Estimates, from a fitted model

For each compound: ML-estimated Debye temperature θ_D [K]; ML-estimated volume per atom [Å³]
Li3InFe3P4: 372 15.52
FePd2Se2: 220 16.68
Hf(SO4)2: 439 11.52
Ni0.81Mn2.19Sn: 303 15.04
CsZnF3: 272 17.15
TlNdSe2: 178 30.0
Ba2Co2O5 (#57): 323 14.87
Mn0.5375Pd1.6125Ir5B2: 291 12.84